Learned estimates of DFT results

Formula	Symmetry	Case	Method	IP [eV]
GaO	P41212	(201) surface, from the bulk band edges	ML-HSE06	6.7
Sr2LuSbO6(111) surface	No. 225	from the bulk band edges	ML-r2SCAN	3.5